## Na2NiZrO4 (sodium nickel zirconium oxide) in I-4m2
ML-r2SCAN+U results
splitting between the lowest CB and the next like-spin CB: 0.30 eV

## Mo2WO6 (molybdenum tungsten oxide) in I4/m
ML-r2SCAN+U+rVV10 results
splitting between the lowest CB and the next like-spin CB: 0.17 eV

## Zn3MnO4 in Ima2
ML-r2SCAN+U results
splitting between the lowest CB and the next like-spin CB: 2.80 eV

## MnCrVO6 in P-421m
ML-r2SCAN+U results
splitting between the lowest CB and the next like-spin CB: 0.05 eV

## EuP3O9 in C2/c
ML-r2SCAN+U results
splitting between the lowest CB and the next like-spin CB: 0.00 eV

## Li4ErNb2RuO12 in P-1
ML-r2SCAN results
splitting between the lowest CB and the next like-spin CB: 0.13 eV

## SrMoSbO6 in P-31c
ML-r2SCAN+U results
splitting between the lowest CB and the next like-spin CB: 0.00 eV

## BaRaNp2Tl2S8 in C2
ML-r2SCAN+rVV10 results
splitting between the lowest CB and the next like-spin CB: 0.04 eV